Rough figures, taken from calculations and perturbed at random

crystal & symmetry & case & method & remark & result \\
\hline
HfZrO4 & Pc & Si on Hf's site next to a vacancy of O, an ordered alloy & approximate HSE & - & E(−/2−) - E_VBM 4.94 eV \\
alpha-Al2O3 & R-3c, no. 167 & magnesium incorporated on the aluminum sublattice adjacent to lanthanum incorporated on the aluminum sublattice (Mg_Al–La_Al) & approximate HSE & - & pairing energy for La_Al^{+} + Mg_Al^{-} -> (La_Al–Mg_Al)^{0} (positive if bound) 0.7 eV \\
HfO2 & Pca21 & Al on Hf's site next to Ta on Hf's site & approximate HSE & - & pairing energy for Al_Hf^{-} + Ta_Hf^{-} -> (Al_Hf–Ta_Hf)^{2-} (positive if bound) -0.36 eV \\
β-Ga2O3 & - & calcium incorporated on the gallium sublattice (Ca_Ga) & approximate HSE & - & E(+/0) - E_VBM 0.79 eV \\
wurtzite GaN & - & magnesium incorporated on the gallium sublattice adjacent to iron incorporated on the gallium sublattice (Mg_Ga–Fe_Ga) & approximate HSE & - & pairing energy for Fe_Ga^{0} + Mg_Ga^{0} -> (Fe_Ga–Mg_Ga)^{0} (positive if bound) 0.37 eV \\
4H-SiC & - & nitrogen interstitial adjacent to arsenic incorporated on the silicon sublattice (N_i–As_Si) & approximate HSE & N_i can rearrange into a lower defect & pairing energy for neutral defects (positive if bound) 1.2 eV \\
wurtzite AlN & P63mc & C on N's site next to O on N's site & approximate HSE & - & pairing energy for C_N^{0} + O_N^{+} -> (C_N–O_N)^{+} (positive if bound) 0.12 eV \\
α-quartz SiO2 & P3221 & Ga on Si's site next to Sn on Si's site & approximate HSE & - & pairing energy for Ga_Si^{-} + Sn_Si^{0} -> (Ga_Si–Sn_Si)^{-} (positive if bound) 0.01 eV \\